Estimates, from a fitted model

# ML-estimated fundamental gap [electron-volts]; ML-estimated bulk modulus K [GPa]; ML-estimated thermal conductivity [W/(m K)]; ML-estimated melting point [K]; ML-estimated static dielectric constant
ZrTe0.4S1.6: 1.0, 37.6, 3.88, 1700, 35.3
AsH3C0.4Te0.6NOF9: 4.9, 13.6, 0.82, 360, 4.97
InSi0.1Sb0.9: 0.23, 49.5, 2.77, 750, 19.7
CsBaP (space group F-43m): 1.4, 22.0, 0.78, 1100, 15.2
Zn0.89Ca0.11O: 3.4, 127, 7.3, 1900, 9.1
KSbAs2S6: 2.1, 18.4, 0.89, 710, 19.3
K4Na3Tb2Ag15S14: 1.6, 48.2, 0.457, 1200, 13.2
La0.5Nd0.5CoO3: 0.76, 157, 3.38, 2000, 21.6
KSi2N3 (space group Cmc21): 5.4, 175, 17.2, 1800, 9.1
In0.9Na0.1F2: 4.0, 40.4, 1.49, 800, 12.0
Li2V2Bi2Te2S7: 0.9, 27.9, 0.74, 960, 26.2
Li2HgSi0.4Sn0.6S4: 2.6, 41.6, 1.23, 1100, 10.3
Al0.05Ga0.95As (space group F-43m): 1.5, 74, 16.1, 1400, 12.9
Zr0.75V0.25Fe0.17Se2: 0.38, 55, 1.35, 1500, 23.3
YbCsZnO3 (space group Cmcm): 3.6, 74, 2.45, 1800, 14.4
Te4CdCr2: 0.68, 59, 2.19, 1300, 13.4
Ga0.59In1.41O3: 3.3, 188, 9.9, 2100, 10.9
Te0.28Se0.72: 1.3, 17.5, 1.34, 590, 18.3
Al1.17As0.83O0.15: 1.3, 78, 6.5, 1500, 14.9
Ba3PbGe2Se6: 1.5, 34.4, 0.491, 1300, 17.4
Li6Sc4HgSe10: 1.6, 48.8, 1.48, 1300, 19.9
KAl5Hg4Se12: 2.1, 32.4, 0.66, 1100, 12.6
Li3P0.6Sb0.4O4: 5.7, 72, 2.55, 1400, 7.9
Sc(AgSe)3: 0.9, 58, 0.394, 1200, 18.1
KTi2Bi0.99V0.01O6: 3.3, 96, 1.79, 1400, 145
CuZr2O4 (space group Fd-3m): 2.2, 159, 3.39, 2000, 17.3
Te0.99O0.01: 0.36, 19.3, 1.75, 700, 39.9
Sc6ZnSeS9: 1.9, 80, 2.71, 1800, 15.6
Cs0.4Rb1.6MgGe3Se8: 2.2, 19.1, 0.60, 890, 9.1
ZrNbSe5: 0.64, 38.5, 1.73, 1400, 23.8
ScLaV2NiO9: 2.3, 106, 2.54, 1700, 13.8
Na0.75K0.25GaO2: 4.5, 72, 4.30, 1600, 8.3